Surrogate-model predictions

formula; method; work per unit area to separate the interface into two free surfaces [J m-2]
η′-Cu6Sn5(100)/cubic NiAl(110) interface; estimated r2SCAN+rVV10; 2.1